Predictions of a model fitted to DFT for possibly hypothetical materials (not simulated directly).

an ML model of the study of adsorption in HSE06+D4 (starting from r²SCAN+rVV10's structures) predicts that a (101̄0)-oriented surface of Al1 Ga1 S4 Sr1 [P6̄2c, #190] has a sulfur adsorption energy E_ads at the HSE06-D4 level of 0.41 eV.
ML-r2SCAN meta-GGA predicts that Mg6 Pt5 Zn1 [P2/m, #10] has a plasma frequency of 6.30 eV.
ML-HSE06+SOC gives the junction between GaAs and ZnSe₀.₈₁₂₅S₀.₁₈₇₅, (001) orientation, at the in-plane lattice constant of AlAs (remark: this method failed a lab check) a VBO (GaAs − ZnS₀.₁₈₇₅Se₀.₈₁₂₅) of 0.96 eV.
ML-r²SCAN+rVV10 gives B3 Cd3 Na1 S9 Tl2 [C2/c, #15] an estimated band-gap energy of 2.63 eV.
ML-r²SCAN+rVV10 predicts that a (0001)-oriented surface of B2 Mo1 S4 [P3̄m1, #164] has a VBM depth below vacuum of 5.44 eV.
ML-r2SCAN meta-GGA gives In2 Ru2 V1 [P4/mmm, #123] a plasma frequency of 3.57 eV.
ML-HSE06+SOC predicts that the junction between GaSb₀.₇₅As₀.₂₅ and AlSb₀.₅As₀.₅, (001) orientation, at the in-plane lattice constant of GaSb (remark: this method failed a lab check) has a CBO (AlAs₀.₅Sb₀.₅ − GaAs₀.₂₅Sb₀.₇₅) of 0.41 eV.
ML-r²SCAN with HSE06 band edges gives Oᵢ in C₆H₅BrN₂O [P2₁/c, #14] (remark: further charges may be stable) a donor level (+/0) above E_v of 0.49 eV.
ML-r2SCAN meta-GGA predicts that Mg3IrO6 [Ia-3] has a G of 76 GPa.
ML-r2SCAN meta-GGA gives V8Si4Pd3Ru9 [C2] an enthalpy of formation of -0.47 eV atom⁻¹.
ML-r²SCAN+rVV10 predicts that HfO₂-Ta₂O₅ glass (molar ratio 89.5:10.5) (remark: a learned potential made the glass) has a Young's modulus of elasticity of 142 GPa.
ML-r2SCAN meta-GGA gives Ni with K in solid solution (650 K) a grain boundary segregation free energy of -2.00 eV.
ML-r2SCAN meta-GGA predicts that Al1 Sn2 Zr5 [I4/mcm, #140] (remark: without LO-TO splitting) has a highest-frequency Γ mode without LO–TO splitting of 331 cm-1.
ML-r²SCAN+rVV10 gives Hf (0001) on top of La₄Ti₃O₁₂ (101̄4) (remark: this method failed a lab check) an ideal work of separation (W_sep) of 2.21 J/m2.
ML-r2SCAN meta-GGA predicts that a neutral Fe vacancy in Fe5Te2B [I4/mcm] (Fe-rich) has an E_form of 0.19 eV.
ML-r²SCAN with hybrid band edges predicts that the 1L WSe₂–a-La₀.₆Si₀.₄O₁.₇ interface (remark: a learned potential made the glass; this method failed a lab check) has a CBO (La₀.₆Si₀.₄O₁.₇ − WSe₂) of 2.79 eV.
ML-r2SCAN meta-GGA predicts that a (011̄1)-oriented surface of C2 In2 N1 Ta1 [P3̄m1, #164] has a surface energy γ of 0.47 J/m2.
ML-r2SCAN meta-GGA predicts that Ga2 Ir1 Ni1 [Cmcm, #63] has a resistivity ρ at 300 K of 16.0 μΩ cm.
ML-r2SCAN meta-GGA gives Al at infinite dilution in Rh [P6₃/mmc, #194] a heat of solution ΔH_sol from the pure element of -2.00 eV.
ML-r2SCAN meta-GGA gives Cu1 La1 Te2 [R3̄m, #166] (300 K) a κ_L (isotopically pure) of 2.54 W m⁻¹ K⁻¹.
ML-r²SCAN+rVV10 gives a (111)-oriented surface of Br5 Cr2 F1 [P1̄, #2] a surface energy γ of 0.22 J/m2.
ML-HSE06 hybrid DFT predicts that Ge2 Ir2 Nb1 Ta1 [Pm, #6] has an electronic dielectric constant of 15.8.
ML-r²SCAN+rVV10 with HSE06 band edges gives CuZn (110)/rock salt-structured KBr (110) an n-type barrier height of 2.64 eV.
ML-r2SCAN meta-GGA predicts that H3 Hf21 In6 N4 [Fm3̄m, #225] has a G of 67 GPa.
ML-r2SCAN meta-GGA predicts that a (130)-oriented surface of Be1 Cd1 Te4 Zn2 [P2₁, #4] has a VBM depth below vacuum of 5.50 eV.
ML-r²SCAN+rVV10 gives CdCl₂ (0001) on top of In₄Sn₃O₁₂ (001) (remark: this method failed a lab check) an ideal work of separation (W_sep) of 0.32 J/m2.
ML-r2SCAN meta-GGA predicts that Er1 Ga1 O3 [P4₂/m, #84] has an electronic dielectric constant of 3.90.
ML-r²SCAN+rVV10 predicts that TiO₂-doped SiO₂ glass (11 mol% TiO₂) (remark: a learned potential made the glass) has a Young's modulus of elasticity of 64 GPa.
ML-r²SCAN+rVV10 with HSE06 band edges gives NiAl (110)/X2 oxyorthosilicate-structured Y₂SiO₅ (1̄11) an n-type barrier height of 2.72 eV.
ML-r²SCAN with HSE06 band edges predicts that a NiGe contact to H-terminated diamond (110) (remark: this method failed a lab check) has an n-type barrier height of 4.91 eV.
ML-HSE06 hybrid DFT gives Nb_Mo in Mo1 P1 Se4 [P2₁/m, #11] (remark: further charges may be stable) an acceptor level (0/-) above E_v of 0.86 eV.
ML-r²SCAN+rVV10 predicts that HfO₂-SiO₂-La₂O₃ glass (molar ratio 84.8:10.5:4.7) (remark: a learned potential made the glass) has a per-atom formation energy of -3.67 eV atom⁻¹.